{"formula": "ScInN2", "sg": "Pmc21", "case": "(210) surface", "xc": "ML-r²SCAN", "ionization energy [eV]": 4.66}
{"formula": "PbTi₂O₅", "sg": "Pnma", "case": "(001) slab, from the bulk band edges", "xc": "ML-r²SCAN", "ionization energy [eV]": 5.21}